AuFe2Nb5O17 in P-6m2 | ML-HSE | optical dielectric constant 5.82
O4VY in Cmcm, H at an interstitial site (H_i) | ML-DD-RSH-CAM (remark: further charges may be stable) | ε(1+/0) − E_v 3.52 eV
Al2CoTi in Cmcm | ML-r²SCAN | bulk resistivity at room temperature 34.6 micro-ohm cm
film of crystalline Zr3TiN4 on a-HfO2 | ML-r²SCAN (remark: a learned potential made the glass; this method failed a lab check) | effective work function 3.45 eV
thiospinel CuNi2S4(210) surface | ML-r²SCAN | work function 5.58 eV
1L-MoSi2N4 contacted by NiAl(110) | ML-r²SCAN+rVV10 | unrelaxed work of adhesion 0.33 J m-2
hexagonal CdS(11-20)/monoclinic InTaO4(11-1) heterointerface | ML-r²SCAN+rVV10 with HSE06 band edges | ΔE_v (CdS relative to InTaO4) 1.62 eV
BaCa2Pt3Zr3 in I4/mmm, neutral missing Zr atom (VZr), Zr-rich regime | ML-r²SCAN | E_form 2.00 eV
CFSr in C2/m, Te substitutional on F (TeF), in the growth limit that most favours this defect | ML-r²SCAN with HSE06 band edges (remark: further charges may be stable) | formation energy with the Fermi level at midgap 3.57 eV
CLu3Pb in Pm-3m | ML-r²SCAN | formation energy per atom -0.67 eV per atom
N5Th2Zr3(0001) surface in P-6 | an ML model of the study of adsorption in HSE06+D4 (starting from r²SCAN's structures) | oxygen adsorption energy E_ads at the HSE06-D4 level -3.22 eV
As4Ba11Se5 in P63cm | ML-r²SCAN | effective mass of electrons 0.59 m₀